Estimates, from a fitted model

compound | ML-estimated Debye temperature [K]
Br6La is 123
lanthanum strontium copper oxide LaSrCuO4 is 423
Ca-Sc-Al compound CaSc2Al20 is 474
MnSi3Ir [Cmmm, orthorhombic] is 437
LaSbIr is 226
neodymium iron telluride NdFe3Te7 is 224
Lu-Cu-Ni compound LuCu4Ni is 308
NC6 is 818
La-Ni-Sn compound LaNi2Sn [Fm-3m, cubic] is 231
Be0.06Zn0.94P2 is 428
Nb0.2Mo0.8B2 is 752
Ti2BS is 651
Gd-Ga compound GdGa13 is 273
lanthanum barium arsenide LaBa2As2 is 193
Cs2GeH2C4N4O is 169
BGaZr is 532